# Machine-learning estimates for possibly hypothetical materials

- Re(0001) on Nb2O5(110) (B-type pentoxide structure): ML-r2SCAN+rVV10 with HSE06 band edges electron barrier 0.82 eV
- Cu (111) bonded to pseudobrookite-type Ta3N5 (110): ML-r2SCAN+rVV10 with HSE06 band edges electron barrier 0.34 eV